Estimates for ideal, clean interfaces

formula	theory	work of separation [J/m²]
Imm2 Cu2GeTe3(010) on Pm-3m YZn(111)	estimated r²SCAN+rVV10	2.45